# ML estimates for possibly hypothetical materials (not first-principles results)

Calculations on InRu₂Ti₆Zn (space group Cmcm, No. 63) with ML-DFT (r2SCAN) (remark: without LO-TO splitting) yield a maximum zone-center phonon frequency (no LO-TO splitting) of 325 cm^-1. Calculations on BaCu₂SeTe₂ (space group P3, No. 143) with ML-r2SCAN+rVV10 (remark: without LO-TO splitting) yield a maximum zone-center phonon frequency (no LO-TO splitting) of 206 cm^-1. With ML-r2SCAN+U, we obtain for InGaVH6 (space group P312) (remark: without LO-TO splitting) a maximum zone-center phonon frequency (no LO-TO splitting) of 1680 cm^-1. Calculations on NpSiO4 (space group C2/c) with ML-DFT (r2SCAN) (remark: without LO-TO splitting) yield a maximum zone-center phonon frequency (no LO-TO splitting) of 949 cm^-1. Calculations on CuInMo₂O₈ (space group C2/c, No. 15) with ML-DFT (r2SCAN) (remark: without LO-TO splitting) yield a maximum zone-center phonon frequency (no LO-TO splitting) of 827 cm^-1. With ML-DFT (r2SCAN), we obtain for AgCr₄InS₈ thiospinel (remark: without LO-TO splitting) a maximum zone-center phonon frequency (no LO-TO splitting) of 385 cm^-1. With ML-hybrid DFT (HSE06), we obtain for LaN₂Y (space group I-42d, No. 122) (remark: without LO-TO splitting) a maximum zone-center phonon frequency (no LO-TO splitting) of 547 cm^-1. Calculations on AgAsEuF (space group P4/nmm, No. 129) with ML-PBEsol+U (remark: without LO-TO splitting) yield a maximum zone-center phonon frequency (no LO-TO splitting) of 266 cm^-1. With ML-DFT (r2SCAN), we obtain for Sr2CaMoO6 (space group Fm-3m) (remark: without LO-TO splitting) a maximum zone-center phonon frequency (no LO-TO splitting) of 840 cm^-1. Calculations on O₈Pb₂Pt₃ (space group C2/m, No. 12) with ML-r2SCAN+rVV10 (remark: without LO-TO splitting) yield a maximum zone-center phonon frequency (no LO-TO splitting) of 652 cm^-1. With ML-DFT (r2SCAN), we obtain for Ho2O2Se (space group P-3m1) (remark: without LO-TO splitting) a maximum zone-center phonon frequency (no LO-TO splitting) of 461 cm^-1. Calculations on C₁₃H₁₃NO₂ (space group P2₁, No. 4) with ML-DFT (r2SCAN) (remark: without LO-TO splitting) yield a maximum zone-center phonon frequency (no LO-TO splitting) of 3227 cm^-1. Calculations on Hf2Ni (space group I4/mcm) with ML-DFT (r2SCAN) (remark: without LO-TO splitting) yield a maximum zone-center phonon frequency (no LO-TO splitting) of 218 cm^-1. Calculations on CdCoO₁₂V₄ (space group P2₁2₁2₁, No. 19) with ML-r2SCAN+U (remark: without LO-TO splitting) yield a maximum zone-center phonon frequency (no LO-TO splitting) of 1004 cm^-1. Calculations on Ba₇O₉ (space group I4/m, No. 87) with ML-DFT (r2SCAN) (remark: without LO-TO splitting) yield a maximum zone-center phonon frequency (no LO-TO splitting) of 694 cm^-1. Calculations on Ag₁₆Mg₇O₃₂Po (space group I-4, No. 82) with ML-DFT (r2SCAN) (remark: without LO-TO splitting) yield a maximum zone-center phonon frequency (no LO-TO splitting) of 617 cm^-1. With ML-DFT (r2SCAN), we obtain for O₈P₂Sr₃ (space group P-3, No. 147) (remark: without LO-TO splitting) a maximum zone-center phonon frequency (no LO-TO splitting) of 1110 cm^-1. Calculations on AuTiZn₆ (space group P4/mmm, No. 123) with ML-DFT (r2SCAN) (remark: without LO-TO splitting) yield a maximum zone-center phonon frequency (no LO-TO splitting) of 244 cm^-1. Calculations on Al₄Co₅Sc (space group P4/mmm, No. 123) with ML-DFT (r2SCAN) (remark: without LO-TO splitting) yield a maximum zone-center phonon frequency (no LO-TO splitting) of 417 cm^-1. Calculations on CMnNb₃ (space group P4/nmm, No. 129) with ML-DFT (r2SCAN) (remark: without LO-TO splitting) yield a maximum zone-center phonon frequency (no LO-TO splitting) of 638 cm^-1. Calculations on Ca₃Cl₂Co₂O₄ (space group I4/mmm, No. 139) with ML-r2SCAN+U (remark: without LO-TO splitting) yield a maximum zone-center phonon frequency (no LO-TO splitting) of 582 cm^-1. With ML-DFT (r2SCAN), we obtain for Ba₂O₈Pt₃ (space group R-3m, No. 166) (remark: without LO-TO splitting) a maximum zone-center phonon frequency (no LO-TO splitting) of 604 cm^-1. With ML-DFT (r2SCAN), we obtain for MgAlBO4 (space group P21/m) (remark: without LO-TO splitting) a maximum zone-center phonon frequency (no LO-TO splitting) of 1050 cm^-1. Calculations on Ge₂I₁₂K₃O₃₆Rb (space group P-1, No. 2) with ML-DFT (r2SCAN) (remark: without LO-TO splitting) yield a maximum zone-center phonon frequency (no LO-TO splitting) of 859 cm^-1. With ML-DFT (r2SCAN), we obtain for HoPS₄ (space group I4₁/acd, No. 142) (remark: without LO-TO splitting) a maximum zone-center phonon frequency (no LO-TO splitting) of 604 cm^-1. With ML-r2SCAN+U, we obtain for Ba2La2MnTeF14 (space group P-1) (remark: without LO-TO splitting) a maximum zone-center phonon frequency (no LO-TO splitting) of 491 cm^-1. With ML-r2SCAN+U, we obtain for Mn₇O₁₂ (space group Im-3, No. 204) (remark: without LO-TO splitting) a maximum zone-center phonon frequency (no LO-TO splitting) of 637 cm^-1. With ML-r2SCAN+rVV10, we obtain for HgKNdSe₃ (space group Cmcm, No. 63) (remark: without LO-TO splitting) a maximum zone-center phonon frequency (no LO-TO splitting) of 194 cm^-1. Calculations on Br₃K (space group Pnma, No. 62) with ML-r2SCAN+rVV10 (remark: without LO-TO splitting) yield a maximum zone-center phonon frequency (no LO-TO splitting) of 208 cm^-1. With ML-DFT (r2SCAN), we obtain for AsNaO₄Rb₂ (space group Cmc2₁, No. 36) (remark: without LO-TO splitting) a maximum zone-center phonon frequency (no LO-TO splitting) of 820 cm^-1. Calculations on B₅N₉Se₃Zr₃ (space group Cc, No. 9) with ML-DFT (r2SCAN) (remark: without LO-TO splitting) yield a maximum zone-center phonon frequency (no LO-TO splitting) of 1764 cm^-1. Calculations on BMg₇Te₁₆ (space group I4/mmm, No. 139) with ML-HSE06+D3 (remark: without LO-TO splitting) yield a maximum zone-center phonon frequency (no LO-TO splitting) of 403 cm^-1.